# Learned estimates of DFT results for materials that may not exist (not first-principles results)

ML-r2SCAN+U run on BiFeZnO5 (space group C2/c), (110) surface, from the bulk band edges finished: ionization energy = 7.08 eV
ML-r2SCAN+rVV10 run on Ga2PtSe5 (space group P-3m1) finished: predicted band gap = 0.15 eV
ML-r2SCAN+rVV10 run on Pnma Ca2Ge(001) with a P21/c SrNb2O6(101) overlayer (remark: this method failed a lab check) finished: work of separation = 1.46 J/m²
ML-r2SCAN+U run on WTlAsO6 (space group Ima2) finished: bulk modulus = 113 GPa
an ML model of a learned potential run on amorphous Si25S75 finished: density = 1.79 g/cm³
ML-r2SCAN with HSE06's shift run on amorphous Al62Si38 oxynitride with 33% N (remark: a learned potential made the glass; this method failed a lab check) finished: predicted Tauc gap = 5.15 eV
ML-r²SCAN run on AgCu5Ba4 (space group R3m) finished: shear modulus = 9.5 GPa
ML-r²SCAN run on Ag3CuY2Ca2Si4 (space group P-3m1), neutral Cu monovacancy (V_Cu), under copper-rich conditions finished: formation energy = 1.41 eV
ML-r²SCAN run on Rb2SnAs2 (space group Ibam), (010) surface finished: ionization energy = 2.92 eV
ML-r²SCAN run on AlInP2 (space group R3m), neutral In monovacancy (V_In), under indium-rich conditions finished: formation energy = 4.46 eV
ML-r2SCAN on a learned potential's paths run on Ni2CuIn8 (space group P4/mmm), In migration by the interstitial mechanism, path: the easiest finished: migration barrier = 0.30 eV
an ML model of the study of adsorption in HSE06 (starting from r2SCAN's structures) run on Sr5V6O18 (space group C2/m), (11-1) surface finished: adsorption energy of OH by HSE06 = -0.55 eV
ML-r²SCAN run on PdSi on a H-terminated diamond(100) substrate finished: interface energy = 1.41 J/m²
ML-r2SCAN+rVV10 run on SnSr2As2 (space group P4/mbm) finished: plasma frequency = 3.02 eV
ML-r²SCAN run on Mg2CaAs2 (space group P-3m1) finished: mean lattice thermal conductivity with one isotope of each element at 300 K by the Boltzmann equation in r2SCAN = 7.2 W/(m K)
ML-r2SCAN+rVV10 run on Sn2W8Ta14Fr3Sb4 (space group C2/m) finished: shear modulus = 31.3 GPa
an ML model of the study of adsorption in HSE06+D4 (starting from r2SCAN's structures) run on Ti4SiO5 (space group C2/m), (001) surface finished: adsorption energy of H by HSE06+D4 = -0.73 eV
ML-r2SCAN+rVV10 run on single-layer GeS contacted by Co(10-10) finished: unrelaxed work of separation = 2.93 J/m²
ML-r2SCAN+rVV10 with HSE06 band edges run on single-layer MoSSe (S side down) contacted by Ca2N (remark: this method failed a lab check) finished: electron barrier = 0.42 eV
ML-r²SCAN run on Pd3Ga2Po6 (space group R-3c) finished: bulk modulus = 43.3 GPa
ML-r2SCAN+rVV10 with HSE06 band edges run on film of Fd-3m Ge(110) on P-3m1 CaMg2N2(0001) finished: valence offset (film less substrate) = 0.68 eV
ML-r2SCAN+rVV10 run on two-layer CuTeBr (remark: this method failed a lab check) finished: work of separation = 0.318 J/m²
ML-HSE run on Y2CeRb9Sb6Te18 (space group P21) finished: predicted band gap = 1.70 eV
ML-r2SCAN+rVV10 with HSE06 band edges run on film of F-43m GaAs(110) on Cmce Bi2TeO6(010) finished: valence offset (film less substrate) = 2.24 eV
ML-r2SCAN+rVV10 run on GaPtLa3 (space group Pnma), (100) face finished: surface energy = 1.01 J/m²
ML-r²SCAN run on AgP2O6 (space group Cmcm) finished: electron effective mass = 3.3 electron masses
ML-r2SCAN+rVV10 run on two-layer InOCl (remark: this method failed a lab check) finished: work of separation = 0.211 J/m²
ML-r²SCAN run on Pd6ZrAc (space group P4/mmm) finished: plasma frequency = 3.66 eV
an ML model of the study of a defect (r2SCAN, against HSE06's band edges) run on ZnSiS3 (space group Pccn), Ni at an interstitial site (Ni_i) (remark: further charges may be stable) finished: defect's formation energy in mid-gap, under the growth that favours it = 1.41 eV
ML-HSE run on Y4Si3S12 (space group P21/c) finished: predicted band gap = 3.34 eV
ML-r²SCAN run on melt-quenched amorphous (SiO2)0.581(TiO2)0.302(B2O3)0.061(La2O3)0.056 (remark: a learned potential made the glass) finished: static dielectric constant = 8.5
ML-r2SCAN+rVV10 run on Au(111) on top of rutile-structured GeO2(110) (remark: this method failed a lab check) finished: work of separation = 0.73 J/m²